Li3AlF6 in Pna21 by ML-r²SCAN+U and HSE06 => static relative permittivity 7.2
Ru₂LaB₆ in Immm, #71 by ML-r²SCAN => elastic shear modulus 153 GPa
AuLiO2 in R-3m by ML-r²SCANh => ε∞ 5.05
GaIn₃Cr₄O₁₂ in Cmcm, #63 by ML-r²SCAN => estimated band-gap energy 2.00 eV